Rough figures, taken from calculations and perturbed at random

Crystal  Symmetry  Case  Method  Remark  Result
monoclinic ZrO2  P21/c  first-neighbour pair formed by Ge substituting for Zr and the Nb_Zr substitutional defect  approximate HSE06  -  fixed-charge binding energy for Ge_Zr(0) + Nb_Zr(+1) → Ge_Zr–Nb_Zr(+1) -0.2 eV
4H-SiC  P63mc  Cl_C substitutional defect paired with C at an interstitial site at nearest-neighbour distance  approximate HSE06  Cl_C–C_i(0) has rearranged away from the named sites  pair binding energy at total charge 0 4.22 eV
bromellite (BeO)  -  empty Be lattice site immediately neighbouring Li occupying one Be site  approximate HSE06  Li_Be–v_Be can rearrange into a lower defect  fixed-charge binding energy (q = -1) 0.27 eV
diamond  -  Ge on C's site next to Mg on C's site  approximate HSE06  -  binding energy (positive if they attract) (Fermi level at the valence band's top) 2.08 eV
m-HfO2  -  nearest-neighbour pair of interstitial H and Ca at a site normally held by Hf  approximate HSE06  the host may rearrange around Ca_Hf(0)  binding energy in the neutral charge state 4.24 eV
crystalline InGaZnO4, with Ga and Zn ordered in rows  -  substitutional fluorine on the oxygen sublattice paired with lithium replacing a zinc atom  approximate HSE06  -  binding energy (positive if they attract) (F_O(+1) + Li_Zn(+1) → F_O–Li_Zn(+2)) 0.18 eV
α-Al2O3  R-3c  C on Al's site next to Ti on Al's site  approximate HSE06  C_Al–Ti_Al(0) has rearranged away from the named sites  binding energy (positive if they attract) (C_Al(0) + Ti_Al(0) → C_Al–Ti_Al(0)) 0.93 eV
Ge-I  -  As_Ge-Ga_Ge complex  approximate HSE06  -  binding energy (Fermi level at mid-gap) 0.54 eV